Output of a DFT surrogate for known or invented materials.

Crystal	Space group	Theory	Solar absorptance of an opaque sample [%]
intermetallic Sc₄CoCu₄Ru	#107	ML-r²SCAN	45.7
SrY2ScPd	P42/nmc	ML-r²SCAN	44.0
lanthanum yttrium scandium nitride La₂YScN₄	#10	ML-r²SCAN	70.2
CoPd2Te6	C2/m	ML-r²SCAN+rVV10	39.2